PS$_{2}$ (P2$_{1}$, #4) | ML-r²SCAN+rVV10 | elastic shear modulus: 9 GPa
MoIn16Ga15Sb31Te (Cm) | ML-r²SCAN+rVV10 | elastic shear modulus: 25 GPa
Ce$_{3}$Fe$_{3}$Ni$_{3}$Hg$_{2}$B$_{18}$ (P4/mmm, #123) | ML-r²SCAN | elastic shear modulus: 118 GPa
HfFeNi$_{2}$Si$_{2}$ (Cmc2$_{1}$, #36) | ML-r²SCAN+rVV10 | elastic shear modulus: 96 GPa
Nb$_{5}$B$_{6}$ (Cmmm, #65) | ML-PBEsol | elastic shear modulus: 220 GPa
LaYSb$_{2}$S$_{6}$ (P2$_{1}$/c, #14) | ML-r²SCAN+rVV10 | elastic shear modulus: 23 GPa
MgMoAl$_{2}$Si$_{2}$ (C2, #5) | ML-r²SCAN | elastic shear modulus: 78 GPa
Nb$_{2}$In$_{3}$Al (R$\bar{3}$m, #166) | ML-r²SCAN | elastic shear modulus: 64 GPa